# Estimates from a network trained on simulations for known or invented materials

Formula & Theory & Remark & n-SBH [eV] \\
\hline
CoGa3/AlAs(001) Schottky junction & ML-r2SCAN with HSE06 band edges & this method failed a lab check & 0.8 \\
NiAl/Ge(111) Schottky junction & ML-r2SCAN with HSE06 band edges & this method failed a lab check & 0.6 \\
ZrVSi/Si(100) Schottky junction, with interfacial N & ML-r2SCAN with HSE06 band edges & this method failed a lab check & 0.3 \\
ScNi2/Ga2AsSb(001) Schottky junction & ML-r2SCAN with HSE06 band edges & this method failed a lab check & -0.1 \\
Pd3Sn/Ge(100) Schottky junction & ML-r2SCAN with HSE06 band edges & this method failed a lab check & 0.6 \\
LaH2/Ge(111) Schottky junction & ML-r2SCAN with HSE06 band edges & this method failed a lab check & 0.4 \\
ScCo/GaN(0001) Schottky junction & ML-r2SCAN with HSE06 band edges & this method failed a lab check & 0.7 \\
Nb3Rh/Si(100) Schottky junction, with interfacial Mg & ML-r2SCAN with HSE06 band edges & this method failed a lab check & 0.4 \\